Q: What does ML-r2SCAN+rVV10 give for a-Zn0.77Mg0.23O0.23N0.513 (remark: a learned potential made the glass)?
A: The Young's modulus is 99 GPa.

Q: What does ML-HSE06 give for Ga3S5Sc3Zn (space group Pmm2, orthorhombic)?
A: The estimated VBM–CBM gap is 0.00 eV.

Task: estimate the ML-r2SCAN+rVV10 with HSE06 band edges result for an YSe(100) (Fm-3m) contact to ZrO2(101) (P4_2/nmc) (remark: this method failed a lab check).
Answer: φ_Bn 0.63 eV

Task: estimate the ML-r2SCAN result for a (110)-oriented Ca2SSb surface (space group Pnma, orthorhombic).
Answer: surface energy per unit area 0.59 J/m2

Q: What does ML-r2SCAN with HSE06 band edges give for YNi3/ZnO(000-1) (remark: this method failed a lab check)?
A: The φ_Bn is -0.11 eV.

Task: estimate the ML model of a dielectric-dependent hybrid + spin-orbit coupling result for the La0.5Y0.5InO3/SrTiO3 interface, coherently strained to (001)-oriented LaScO3 (remark: this method failed a lab check).
Answer: valence-band edge of La0.5Y0.5InO3 above that of SrTiO3 -0.27 eV

Q: What does ML-r2SCAN+rVV10 give for amorphous 79MgO–16SiO2–5GeO2 (mol%) (remark: a learned potential made the glass)?
A: The Young's modulus is 118 GPa.

Task: estimate the ML model of a dielectric-dependent hybrid + spin-orbit coupling result for KTa0.75Sb0.25O3/BiScO3 on NaTaO3(001) (remark: this method failed a lab check).
Answer: valence-band edge of KTa0.75Sb0.25O3 above that of BiScO3 -1.44 eV